Machine-learning estimates, not calculations

compound  symmetry  case  theory  result
GeO2  -  Cd atom at an interstitial site [0], α-quartz  ML-r2SCAN  rate-limiting migration barrier 0.36 eV
cubic ZnSe  -  complex of bromine at a selenium site and a manganese interstitial  ML-HSE06  complex binding energy with E_F at the valence band's top -0.85 eV
tetragonal ZrO2  -  Pd atom at an interstitial site with charge 0  surrogate HSE06  migration enthalpy 1.29 eV
3C-SiC  F-43m  S at a site normally held by C in the first coordination shell of the Ag_C substitutional defect  ML-HSE06  binding energy (Fermi level at the valence band's top) -0.84 eV
alpha-Al2O3  R-3c  Ca_Al substitution next to an O atom at an interstitial site  ML-estimated HSE06  binding energy of the complex formed via Ca_Al(0) + O_i(+1) → Ca_Al–O_i(+1) 1.24 eV
monoclinic HfO2  P21/c  first-neighbour pair formed by the Cu_i defect and one Nb atom in place of a host Hf atom  estimated HSE06  binding energy (positive if they attract) (between neutral defects) 1.23 eV
wurtzite AlN  -  Sr atom at an interstitial site carrying total charge +2  ML-predicted r2SCAN  long-range migration barrier 1.37 eV
BeO  -  S_O–V_O complex in charge state +2, wurtzite  surrogate r2SCAN  migration barrier 3.4 eV